These calculated values have been blurred a little, so none is exact

approximate HSE06 gives the 1NN complex of F substituting for O with a vacancy left by a missing O atom in monoclinic HfO2 a binding energy (positive if they attract) (F_O(0) + v_O(-1) → F_O–v_O(-1)) of 0.48 eV.

approximate HSE06 predicts that the Mg_Si-N_C complex in 4H-SiC has a charge-neutral pair binding energy of 4 eV.